Rough figures, taken from calculations and perturbed at random

Q: What does approximate DFT-HSE06 give for a Ge_{Si}-K_{i} pair in alpha-quartz SiO2 (remark: the host may rearrange around Ge_Si–K_i(-1); the host may rearrange around K_i(-1))?
A: The pairing energy (Ge_{Si}× + K_{i}′ -> (Ge_{Si}–K_{i})′, energy released on pairing) is 2.88 eV.

Task: estimate the approximate DFT-HSE06 result for a N_{O}-Sc_{Hf} pair in hafnium oxide (HfO2) [No. 29].
Answer: pairing energy (N_{O}′ + Sc_{Hf}′ -> (N_{O}–Sc_{Hf})′′, energy released on pairing) -0.38 eV